Approximate values from a learned model.

| Crystal | Theory | Remark | Predicted Tauc gap [eV] |
|---|---|---|---|
| amorphous hafnium niobium bismuth oxide (Nb/(Hf+Nb+Bi) = 0.19, Bi/(Hf+Nb+Bi) = 0.1) | ML-r2SCAN with HSE06's shift | a learned potential made the glass; this method failed a lab check | 4.22 |